Q: What does ML-DFT-r2SCAN give for amorphous Y57Zr24Al19 oxide (remark: a learned potential made the glass)?
A: The static dielectric constant is 18.2.

Q: What does ML-DFT-r2SCAN give for glassy As24Sb11Te30Se35 (at.%) (remark: a learned potential made the glass)?
A: The static dielectric constant is 22.1.

Q: What does ML-DFT-r2SCAN give for glassy Zr0.41Al0.31La0.28O0.7N0.67 (remark: a learned potential made the glass)?
A: The static dielectric constant is 22.6.

Q: What does ML-DFT-r2SCAN give for glassy Ge33As31S36 (at.%) (remark: a learned potential made the glass)?
A: The static dielectric constant is 13.8.

Q: What does ML-DFT-r2SCAN give for glassy Al0.73Lu0.2Si0.07O1.36N0.12 (remark: a learned potential made the glass)?
A: The static dielectric constant is 9.7.

Task: estimate the ML-DFT-r2SCAN result for glassy Si76C24 (mass density 2.184 g cm⁻³) (remark: a learned potential made the glass).
Answer: static dielectric constant 16.5

Q: What does ML-DFT-r2SCAN give for amorphous Sn33W18Sb8Te41 (remark: a learned potential made the glass)?
A: The static dielectric constant is 30.2.

Task: estimate the ML-DFT-r2SCAN result for glassy (Ga2O3)0.399(MgO)0.378(TiO2)0.224 (remark: a learned potential made the glass).
Answer: static dielectric constant 12.9

Task: estimate the ML-DFT-r2SCAN result for glassy (SiO2)0.62(ZrO2)0.16(SrO)0.15(La2O3)0.07 (remark: a learned potential made the glass).
Answer: static dielectric constant 9.7

Q: What does ML-DFT-r2SCAN give for amorphous Bi56Se22Zr22 (remark: a learned potential made the glass)?
A: The static dielectric constant is 29.6.

Task: estimate the ML-DFT-r2SCAN result for amorphous Si66Y34 oxynitride with 16% N (remark: a learned potential made the glass).
Answer: static dielectric constant 9.4

Task: estimate the ML-DFT-r2SCAN result for glassy (SiO2)0.623(La2O3)0.182(Al2O3)0.117(TiO2)0.078 (remark: a learned potential made the glass).
Answer: static dielectric constant 10.6

Q: What does ML-DFT-r2SCAN give for amorphous Al63Si37 oxynitride with 44% N (remark: a learned potential made the glass)?
A: The static dielectric constant is 8.6.

Q: What does ML-DFT-r2SCAN give for amorphous Ti70B20La10 oxynitride with 30% N (remark: a learned potential made the glass)?
A: The static dielectric constant is 26.7.

Q: What does ML-DFT-r2SCAN give for glassy HfO2–SiO2–MgO (81 mol% HfO2, 12 mol% SiO2, 7 mol% MgO) (remark: a learned potential made the glass)?
A: The static dielectric constant is 16.5.

Task: estimate the ML-DFT-r2SCAN result for glassy B77N23 (at.%, mass density 2.463 g cm⁻³) (remark: a learned potential made the glass).
Answer: static dielectric constant 12.6

Q: What does ML-DFT-r2SCAN give for amorphous In10Sb90 (remark: a learned potential made the glass)?
A: The static dielectric constant is 35.0.

Task: estimate the ML-DFT-r2SCAN result for glassy (MgO)0.624(WO3)0.169(ZnO)0.148(Ga2O3)0.058 (remark: a learned potential made the glass).
Answer: static dielectric constant 12.1

Q: What does ML-DFT-r2SCAN give for glassy Si0.75Al0.25O1.46N0.28 (remark: a learned potential made the glass)?
A: The static dielectric constant is 5.34.

Q: What does ML-DFT-r2SCAN give for glassy Ge4Sb49S47 (at.%) (remark: a learned potential made the glass)?
A: The static dielectric constant is 22.9.

Task: estimate the ML-DFT-r2SCAN result for glassy Ni43C22N12H23 (at.%, mass density 2.484 g cm⁻³) (remark: a learned potential made the glass).
Answer: static dielectric constant 13.6

Task: estimate the ML-DFT-r2SCAN result for glassy Y2O3–HfO2 (73.9 mol% Y2O3, 26.1 mol% HfO2) (remark: a learned potential made the glass).
Answer: static dielectric constant 18.8

Task: estimate the ML-DFT-r2SCAN result for melt-quenched amorphous SiBTiON (20.8 at.% Si, 10 at.% B, 9.2 at.% Ti, 30.6 at.% O and 29.4 at.% N) (remark: a learned potential made the glass).
Answer: static dielectric constant 8.8

Q: What does ML-DFT-r2SCAN give for glassy SiO2–HfO2 (90 mol% SiO2, 10 mol% HfO2) (remark: a learned potential made the glass)?
A: The static dielectric constant is 4.46.

Task: estimate the ML-DFT-r2SCAN result for glassy Ga11Se48S41 (at.%) (remark: a learned potential made the glass).
Answer: static dielectric constant 8.0

Task: estimate the ML-DFT-r2SCAN result for amorphous Ge46Mo24Sn19Zn11 oxide (remark: a learned potential made the glass).
Answer: static dielectric constant 9.2

Task: estimate the ML-DFT-r2SCAN result for glassy Ga2O3–SnO2–In2O3 (33.8 mol% Ga2O3, 59.2 mol% SnO2, 7 mol% In2O3) (remark: a learned potential made the glass).
Answer: static dielectric constant 13.5

Q: What does ML-DFT-r2SCAN give for glassy Ga36Sb18Se21S25 (at.%) (remark: a learned potential made the glass)?
A: The static dielectric constant is 16.4.

Task: estimate the ML-DFT-r2SCAN result for glassy (SiO2)0.708(La2O3)0.242(MgO)0.05 (remark: a learned potential made the glass).
Answer: static dielectric constant 11.8

Task: estimate the ML-DFT-r2SCAN result for glassy (SiO2)0.688(La2O3)0.25(GeO2)0.062 (remark: a learned potential made the glass).
Answer: static dielectric constant 11.7

Task: estimate the ML-DFT-r2SCAN result for amorphous Zn16Sb13As9Se62 (remark: a learned potential made the glass).
Answer: static dielectric constant 16.4

Task: estimate the ML-DFT-r2SCAN result for amorphous Ge47Se42Te11 (remark: a learned potential made the glass).
Answer: static dielectric constant 21.6